Neural-network predictions for possibly hypothetical materials (not simulated directly):

Within ML-r2SCAN, intermetallic Co6NiCu in P-6m2 is found to have a normalized volume derivative of the magnetic moment, (V/M)(dM/dV) of 0.51. Within ML-r2SCAN, intermetallic V5Mo4Pd in P4/mmm is found to have a normalized volume derivative of the magnetic moment, (V/M)(dM/dV) of 6.88. cadmium nickel palladium oxide (CdNiPdO4) in I4/mmm was studied in ML-r2SCAN+U, where its normalized volume derivative of the magnetic moment, (V/M)(dM/dV) equals 0.07. Within ML-r2SCAN, ScNbV4 in F-43m is found to have a normalized volume derivative of the magnetic moment, (V/M)(dM/dV) of 6.84. vanadium nickel carbide (V2NiC5) in I4/mmm was studied in ML-r2SCAN, where its normalized volume derivative of the magnetic moment, (V/M)(dM/dV) equals 4.94. Within ML-r2SCAN+U+rVV10, SeV3O10 in P-4m2 is found to have a normalized volume derivative of the magnetic moment, (V/M)(dM/dV) of 0.14. barium magnesium osmium oxide (Ba3MgOsO6) in R-3c was studied in ML-r2SCAN, where its normalized volume derivative of the magnetic moment, (V/M)(dM/dV) equals 0.12. intermetallic GdOs2Zn2 in Fddd was studied in ML-r2SCAN, where its normalized volume derivative of the magnetic moment, (V/M)(dM/dV) equals 0.11. manganese metasilicate in Pnma was studied in ML-r2SCAN+U, where its normalized volume derivative of the magnetic moment, (V/M)(dM/dV) equals 0.05. Within ML-r2SCAN, Zn3CoO4 in I-42m is found to have a normalized volume derivative of the magnetic moment, (V/M)(dM/dV) of 0.06. Pt2RuMg4SrO13 in P3m1 was studied in ML-r2SCAN, where its normalized volume derivative of the magnetic moment, (V/M)(dM/dV) equals 0.39. Mn3Mg4Ga in Pmmm was studied in ML-r2SCAN, where its normalized volume derivative of the magnetic moment, (V/M)(dM/dV) equals 0.49. Within ML-r2SCAN, intermetallic Ti6CuGa in P3m1 is found to have a normalized volume derivative of the magnetic moment, (V/M)(dM/dV) of 4.23. CrAlO4 in I41md was studied in ML-r2SCAN+U, where its normalized volume derivative of the magnetic moment, (V/M)(dM/dV) equals 1.68. Within ML-r2SCAN+U, CrMnYSr3O8 in Amm2 is found to have a normalized volume derivative of the magnetic moment, (V/M)(dM/dV) of 0.34. Within ML-r2SCAN, V3Th3N in Fd-3m is found to have a normalized volume derivative of the magnetic moment, (V/M)(dM/dV) of 3.65. Mn2VZnRu2O12 in Ima2 was studied in ML-r2SCAN, where its normalized volume derivative of the magnetic moment, (V/M)(dM/dV) equals 0.68. Within ML-r2SCAN+U, MnRaP2O8 in C2/m is found to have a normalized volume derivative of the magnetic moment, (V/M)(dM/dV) of 0.22. Within ML-r2SCAN, Gd2Mn2FeCu2Ni9 in R3m is found to have a normalized volume derivative of the magnetic moment, (V/M)(dM/dV) of 0.35. Fe2La2CP2 in C2/m was studied in ML-r2SCAN, where its normalized volume derivative of the magnetic moment, (V/M)(dM/dV) equals 2.15. CdMnSnO4 in P4122 was studied in ML-r2SCAN+U, where its normalized volume derivative of the magnetic moment, (V/M)(dM/dV) equals 0.09. intermetallic Yb5Ir4Zn in P4/mmm was studied in ML-r2SCAN, where its normalized volume derivative of the magnetic moment, (V/M)(dM/dV) equals -0.01. Within ML-r2SCAN, Cu2Fe3O12 in P-4m2 is found to have a normalized volume derivative of the magnetic moment, (V/M)(dM/dV) of 0.29. hafnium magnesium manganese germanide (HfMgMnGe2) in I-4m2 was studied in ML-r2SCAN, where its normalized volume derivative of the magnetic moment, (V/M)(dM/dV) equals 1.05. Within ML-r2SCAN+U, TiMnCaSrO6 in I-4m2 is found to have a normalized volume derivative of the magnetic moment, (V/M)(dM/dV) of 0.49. calcium manganese oxide (Ca3MnO) in Pm-3m was studied in ML-r2SCAN, where its normalized volume derivative of the magnetic moment, (V/M)(dM/dV) equals 0.27. Within ML-r2SCAN+U, sodium yttrium molybdenum oxide (Na3Y2MoO6) in C2/m is found to have a normalized volume derivative of the magnetic moment, (V/M)(dM/dV) of 0.08. MoInMn2Hf6N2 in P4/mmm was studied in ML-r2SCAN, where its normalized volume derivative of the magnetic moment, (V/M)(dM/dV) equals 1.31. Within ML-r2SCAN, barium cobalt nickel germanide (Ba2CoNi3Ge4) in P-4m2 is found to have a normalized volume derivative of the magnetic moment, (V/M)(dM/dV) of 0.85. lanthanum cobalt carbide (La2CoC) in Immm was studied in ML-r2SCAN+rVV10, where its normalized volume derivative of the magnetic moment, (V/M)(dM/dV) equals 1.40. CsPbMnSe3 in Cmcm was studied in ML-r2SCAN+rVV10, where its normalized volume derivative of the magnetic moment, (V/M)(dM/dV) equals 0.15.